Estimated by a model fitted to DFT

zinc-blende ZnS, pair made of a Mn interstitial and a Mg-for-Zn substitution by ML-HSE06 -> Eb (neutral pair from neutral constituents, > 0 is attractive) 0.21 eV
4H-SiC, pair made of an O-for-Si substitution and a Mg-for-Si substitution by ML-estimated HSE06 -> Eb (neutral pair from neutral constituents, > 0 is attractive) 2.77 eV
ferroelectric orthorhombic HfO2, pair made of a Cr interstitial and a La-for-Hf substitution by ML-estimated HSE06 -> Eb (neutral pair from neutral constituents, > 0 is attractive) 3.62 eV
InP, pair made of a Hf-for-In substitution and a Ga-for-In substitution by ML-estimated HSE06 -> Eb ((Ga(In)-Hf(In))⁺ formed from Ga(In)⁰ + Hf(In)⁺, > 0 is attractive) -0.01 eV